Within ML-r2SCAN, (B,Gd)Ox-inserted amorphous SiO2/HfO2 (inserted cations: 75% B, 25% Gd) (remark: a learned potential made the glass; this method failed a lab check; the HfO2 is largely crystalline) is found to have a threshold shift of -0.263 V. Within ML-DD-RSH-CAM, N_P in Ca3Ge2P4 [P21/c] (remark: further charges may be stable) is found to have a transition level above valence band (0/-1) of 1.59 eV.